Output of a DFT surrogate for possibly hypothetical materials (not calculations).

With ML-r2SCAN meta-GGA, we obtain for the neutral Sr vacancy in Al₄Sr₃S₉ (P1̄, #2) (Sr-rich limit) an E_f of 7.50 eV.
With ML-r2SCAN meta-GGA, we obtain for Pt₅TiSc₄ (P4/mmm, #123) a formation enthalpy of -1.19 eV atom⁻¹.
With ML-r²SCAN+D3, we obtain for melt-quenched amorphous Te-Ge-Si (24 at.% Ge and 14 at.% Si, balance Te) (remark: a learned potential made the glass) an estimated bandgap without tail states of 1.04 eV.
Calculations on the neutral O vacancy in TiGeO₃ (R3c, #161) (O-rich limit) with ML-r2SCAN meta-GGA yield an E_f of 4.90 eV.
With ML-r2SCAN meta-GGA, we obtain for BaRb₆I₈ (F4̄3m, #216) a conduction-band effective mass of 0.41 m_0.
With ML-r²SCAN+rVV10, we obtain for melt-quenched amorphous Te-Si-Se (17 at.% Si and 17 at.% Se, balance Te) (remark: a learned potential made the glass) a formation energy of -0.03 eV atom⁻¹.
Calculations on the (100) surface of Cu3Al (P4/mmm) with ML-r2SCAN meta-GGA yield a WF of 4.51 eV.
Calculations on Tl₂Zn₂SiSnTe₈ (P1̄, #2) (absolute temperature 300 K) with ML-r2SCAN meta-GGA yield a monoisotopic lattice thermal conductivity of 0.264 W/(m K).
Calculations on the (110) surface of Ba3Y2Ge3O12 (Ia-3d) with ML-r2SCAN meta-GGA yield an ionization energy of 4.60 eV.
With ML-r2SCAN meta-GGA, we obtain for a (100)-oriented Sr₂Cl₃F₁₃ surface (P1̄, #2) an ionization energy of 8.18 eV.
Calculations on RePaSc₂Mg₂Th₃C₄ (P1, #1) with an ML model of the bands' velocities (r²SCAN, with PBEsol's spin-orbit correction) yield an intraband plasma energy at the r2SCAN level of 1.91 eV.
Calculations on MgGeTeO6 (P-31c) with ML-r2SCAN meta-GGA yield a lattice contribution to the thermal conductivity at 300 K (directional average, single isotope per element, r2SCAN + BTE) of 12.6 W/(m K).
With an ML model of a dielectric-dependent hybrid + SOC, we obtain for the β-Al₀.₅In₀.₂₅Ga₁.₂₅O₃/β-(Al₀.₃₇₅Ga₀.₆₂₅)₂O₃ heterojunction, (2̄01) orientation, at the in-plane lattice constant of β-Al₀.₇₅In₀.₂₅GaO₃ (remark: this method failed a lab check) a ΔEc (second layer relative to the first layer) of 0.28 eV.
With ML-RPBE, we obtain for a (100)-oriented Zn₃Pd₂B surface (Fd3̄m, #227) a DFT-RPBE OH adsorption energy of -0.59 eV.
Calculations on Sn₁₂H₂₄MnLi₁₀O₈ (P1̄, #2) with ML-r²SCAN+rVV10 yield a shear modulus G of 10.7 GPa.
With ML-r²SCAN+U, we obtain for SO₃ (Pna2₁, #33) a high-frequency dielectric constant of 2.41.
Calculations on β-Al0.75In0.25GaO3/β-Al0.75In0.5Ga0.75O3 on β-Al0.5Ga1.5O3(001) with an ML model of a dielectric-dependent hybrid + SOC (remark: this method failed a lab check) yield a ΔEc (second layer relative to the first layer) of -0.42 eV.
Calculations on Sn₂ScYO₇ (C2, #5) with ML-r2SCAN meta-GGA yield a total (electronic + ionic) dielectric constant of 13.7.
Calculations on Tb6HfTiS12 (Pnnm) with ML-r2SCAN meta-GGA (remark: 4f levels left out) yield an estimated bandgap of 0.18 eV.
With ML-r2SCAN meta-GGA, we obtain for the (100) surface of Y8FeGa2 (C2/m) a F adsorption energy (r2SCAN) of -3.37 eV.
Calculations on amorphous Si71Zr29 oxynitride with 20% N with ML-r²SCAN with HSE06's shift (remark: a learned potential made the glass; this method failed a lab check) yield an estimated optical gap E_opt from Tauc extrapolation of 4.38 eV.
With ML-r2SCAN meta-GGA, we obtain for Ca3NdTbTe3Se2 (R3m) a plasma energy of 2.63 eV.
Calculations on Cu₃Ge₅P₆ (P3̄c1, #165) with ML-r²SCAN+rVV10 yield a bulk modulus K of 87 GPa.
With ML-HSE06 hybrid DFT, we obtain for a (112̄0)-oriented LuLaCs₂S₄ surface (P3̄m1, #164) (from the bulk band edges) an ionization energy of 5.01 eV.
Calculations on SnAg₂Te₂ (Pm, #6) with ML-r2SCAN meta-GGA yield an αV/3 at 300 K of 18.4 ×10⁻⁶ K⁻¹.
With ML-r²SCAN with HSE06 band edges, we obtain for P on Se's site in CdGa4As4Se (R3m) (remark: further charges may be stable) a transition level ε(1-/0) measured from the VBM of 0.01 eV.
With an ML model of a dielectric-dependent hybrid + SOC, we obtain for the NaTa₀.₂₅Nb₀.₇₅O₃/Ba₀.₅Ca₀.₅ZrO₃ heterojunction, (001) orientation, at the in-plane lattice constant of KTa₀.₅Nb₀.₅O₃ (remark: this method failed a lab check) a ΔEc (second layer relative to the first layer) of 1.86 eV.
With ML-r2SCAN meta-GGA, we obtain for Mo₆Ta (I4/mmm, #139) a formation enthalpy of -0.08 eV atom⁻¹.
Calculations on Li on Mg's site in MgCO3 (R-3c) with ML-DD-RSH-CAM (remark: further charges may be stable) yield a transition level ε(1-/0) measured from the VBM of 2.68 eV.
With ML-r2SCAN meta-GGA, we obtain for crystalline Zn/a-HfO₂ (remark: a learned potential made the glass) a rigid work of separation of 0.65 J m-2.
With ML-r2SCAN meta-GGA, we obtain for melt-quenched amorphous Si₃₀.₆Y₄.₆La₃.₁O₃₉.₅N₂₂.₂ (remark: a learned potential made the glass) a formation energy of -2.34 eV atom⁻¹.
With ML-r²SCAN+rVV10, we obtain for Ti-ended orthorhombic perovskite-structured CaTiO₃(010) covered by CuPd(110) (remark: this method failed a lab check) a separation work of 1.31 J m-2.